According to ML-r2SCAN+rVV10 with HSE06 band edges, 1L InSe contacted by ZrSiTe (remark: this method failed a lab check) has an electron barrier of 0.86 eV.
At the ML-r2SCAN+rVV10 with HSE06 band edges level, 1L MoS₂ contacted by Ga (010) (remark: this method failed a lab check) shows an electron barrier of 0.53 eV.
According to ML-r2SCAN+rVV10 with HSE06 band edges, 1L GaTe contacted by Ni (100) (remark: this method failed a lab check) has an electron barrier of 0.76 eV.
At the ML-r2SCAN+rVV10 with HSE06 band edges level, 1L BiOCl contacted by NiAl (110) (remark: this method failed a lab check) shows an electron barrier of -0.01 eV.
According to ML-r2SCAN+rVV10 with HSE06 band edges, monolayer MoS2 on NiAl(110) (remark: this method failed a lab check) has an electron barrier of 0.61 eV.
At the ML-r2SCAN+rVV10 with HSE06 band edges level, 1L ZrS₃ contacted by Pb (111) (remark: this method failed a lab check) shows an electron barrier of 0.06 eV.
According to ML-r2SCAN+rVV10 with HSE06 band edges, 1L α-In₂Se₃ (octahedral In down) contacted by PdTe₂ (remark: this method failed a lab check) has an electron barrier of -0.30 eV.
At the ML-r2SCAN+rVV10 with HSE06 band edges level, monolayer α-In2Se3 (tetrahedral In down) on Al(110) (remark: this method failed a lab check) shows an electron barrier of 0.15 eV.